A fitted model's guesses

* β-(Al₀.₂₅Ga₀.₇₅)₂O₃/β-Al₀.₇₅In₀.₅Ga₀.₇₅O₃ grown on β-Al₁.₂₅Ga₀.₇₅O₃(001): an ML model of a dielectric-dependent hybrid+SOC (remark: this method failed a lab check) electron barrier from the first layer into the second -0.50 eV